P63/mmc SrAgP(10-10) on P212121 As2O5(100); ML-r2SCAN+rVV10 with HSE06 band edges; valence offset (film less substrate): 3.8 eV